ML-r²SCAN+rVV10 with HSE06 band edges predicts that the Re(0001)/ML GeS contact (remark: this method failed a lab check) has an electron barrier height of 0.96 eV. ML-DFT (r2SCAN) predicts that Pt and Co on each other's sites in CoIrPt (I4mm) (charge: 0) has a formation energy of a close antisite pair of 0.16 eV. an ML model of the study of adsorption in HSE06 (starting from r²SCAN's structures) gives a VCr4Be13N18(201) slab (P4/nmm, tetragonal) an E_ads of CO (HSE06) of -1.33 eV. ML-DFT (r2SCAN) gives La3Ir on amorphous Al2O3 (remark: a learned potential made the glass; this method failed a lab check) an effective work function (EWF) of 3.36 eV. ML-r²SCAN+rVV10 gives Li3Ta2Tl3Se8 (I-43m) a direction-averaged coefficient of linear thermal expansion (CLTE) at 300 K of 20.4 ppm/K. ML-r²SCAN+rVV10 gives a-AlTiZrLaOx (Al:Ti:Zr:La = 29:29:28:14) (remark: a learned potential made the glass) an elastic modulus of 123 GPa. ML-r²SCAN+rVV10 gives the Td-WTe2/ML WSSe (Se side down) contact an unrelaxed W_sep of 0.27 J m-2. ML-DFT (r2SCAN) gives an isolated Cu solute atom in Sn (I41/amd, tetragonal) an E_sol relative to the pure solute element of 0.75 eV. ML-DFT (r2SCAN) predicts that Pd5BaAs3 (Cmcm, orthorhombic) has an incompressibility of 112 GPa. ML-DFT (r2SCAN) gives Cr4AlCuSe8 (Pc, monoclinic) an electron effective mass of 1.34 m_e. ML-DFT (r2SCAN) predicts that an isolated Y solute atom in Pt has an E_sol relative to the pure solute element of -3.85 eV. ML-HSE06+SOC predicts that the In0.125Al0.6875Ga0.1875As/Ga0.75Al0.25P heterojunction, strained to GaAs (110) (remark: this method failed a lab check) has a conduction band step from the first layer to the second layer of -0.09 eV.